{"formula": "tetragonal CsAg2PSe3S", "sg": "P-42m, no. 111", "xc": "ML-r²SCAN and r²SCAN+rVV10", "ε(0)": 8.6}
{"formula": "hexagonal Ir (iridium)", "sg": "P6_3/mmc, no. 194", "case": "dilute V impurity", "xc": "ML-DFT (r2SCAN)", "solution energy E_sol (elemental solute reference) [eV]": -2.07}
{"formula": "monoclinic ZnW2O7", "sg": "P2_1, no. 4", "case": "W-on-Zn antisite", "xc": "ML-r²SCAN with HSE06 band edges", "remark": "further charges may be stable", "(0/−) thermodynamic transition level above the valence band edge [eV]": 3.81}
{"formula": "Ti0.56Si0.44O2 glass", "xc": "an ML model of a learned potential", "volumetric mass density [g/cm^3]": 3.10}